Estimated by a model fitted to DFT

In2O3, In-site Fe with an adjacent In vacancy [-2], bixbyite; ML-estimated r2SCAN; activation energy for migration: 2.12 eV